These calculated values have been blurred a little, so none is exact

## monoclinic HfO2 [P21/c], Sc on Hf's site next to Y on Hf's site
approximate hybrid DFT (HSE06) results
binding energy Eb (neutral defects, positive = bound): 1.02 eV

## alpha-alumina [#167], C_{O}-La_{Al} pair
approximate hybrid DFT (HSE06) results
binding energy Eb (neutral defects, positive = bound): 0.82 eV

## GaN [P63mc], Ta migration by the interstitial mechanism, wurtzite, charge +3
approximate DFT (r2SCAN) results
remark: In r2SCAN a form with the displaced host atom further from the guest, or the host further rearranged, lies up to 0.2 eV below the lowest compact form
ΔEm for migration in the (0 0 1) plane: 1.44 eV